amorphous Ta68W16Al13Ti3 oxide / ML-r2SCAN+rVV10 (remark: a learned potential made the glass) / per-atom formation energy -2.90 eV atom⁻¹
non-crystalline Te₄₄Ge₃₂Sb₂₄ / ML-r2SCAN+rVV10 (remark: a learned potential made the glass) / per-atom formation energy 0.08 eV atom⁻¹